# Machine-learning estimates for materials that may not exist

With ML-r2SCAN, we obtain for Cd7Hg4SrTe12 (space group I-4m2) (temperature: 300) an average lattice thermal conductivity κL at 300 K without isotope scattering (Boltzmann transport equation, r2SCAN) of 0.50 W/mK.